| crystal | space group | method | elastic constant (C33) [GPa] |
|---|---|---|---|
| MgZn5Ga3Cu7 | P4mm | ML-r2SCAN | 138 |
| orthorhombic CaLaCu2 | Amm2 | ML-r2SCAN | 58 |
| triclinic C9Se10N2S | P-1 | ML-r2SCAN+rVV10 | 31 |
| trigonal Sc3Ga6IrPd2 | P31m | ML-r2SCAN | 175 |